Machine-learning estimates, not calculations

compound; theory; W_sep [J/m^2]
B2 YAg(100)/TiSi2(021) (Cmcm); surrogate r²SCAN+rVV10; 3.12